Surrogate-model predictions for possibly hypothetical materials (not first-principles results)

Ti4C3S [P63/mmc] by ML-r²SCAN → heat of formation with spin-orbit effects included -1.18 eV/atom
Zr$_{2}$Ti$_{9}$Zn [P4/mmm] by ML-r²SCAN → heat of formation with spin-orbit effects included 0.03 eV/atom
Li$_{2}$Cr$_{2}$SnSe$_{6}$ [C2/m] by ML-r²SCAN → heat of formation with spin-orbit effects included -0.90 eV/atom
MoCoP [Cmmm] by ML-r²SCAN → heat of formation with spin-orbit effects included -0.49 eV/atom
Sr5Sn2N6 [Pbam] by ML-r2SCAN+rVV10 → heat of formation with spin-orbit effects included -0.72 eV/atom
Rb$_{4}$TlY$_{3}$O$_{8}$ [R$\bar{3}$m] by ML-r²SCAN → heat of formation with spin-orbit effects included -2.49 eV/atom
In$_{2}$TaO$_{2}$ [I4/mmm] by ML-r²SCAN → heat of formation with spin-orbit effects included -1.63 eV/atom
Mg$_{8}$Cu$_{2}$Sb [C2/m] by ML-r²SCAN → heat of formation with spin-orbit effects included -0.08 eV/atom
BaZr$_{3}$ [Pm$\bar{3}$m] by ML-r2SCAN+rVV10 → heat of formation with spin-orbit effects included 0.16 eV/atom
Y$_{4}$Co$_{3}$Ni [Cc] by ML-r²SCAN → heat of formation with spin-orbit effects included -0.13 eV/atom
CaMg$_{3}$Ir [P2$_{1}$/m] by ML-r²SCAN → heat of formation with spin-orbit effects included -0.26 eV/atom
SrAuAg$_{11}$ [Amm2] by ML-r²SCAN → heat of formation with spin-orbit effects included -0.07 eV/atom
SrHf$_{4}$Sb$_{5}$ [Imm2] by ML-r2SCAN+rVV10 → heat of formation with spin-orbit effects included -0.67 eV/atom
NaLaSnSe$_{2}$S$_{2}$ [P$\bar{1}$] by ML-r2SCAN+rVV10 → heat of formation with spin-orbit effects included -1.39 eV/atom
PAsSn [Cmcm] by ML-r²SCAN → heat of formation with spin-orbit effects included 0.03 eV/atom
ScZrTe$_{2}$ [R3m] by ML-r2SCAN+rVV10 → heat of formation with spin-orbit effects included -1.10 eV/atom